Surrogate-model predictions

Q: What does ML-r²SCAN+rVV10 give for the rhombohedral NaInS2(10-14)/monoclinic Bi2Se3O10(100) interface?
A: The work of separation is 0.4 J/m².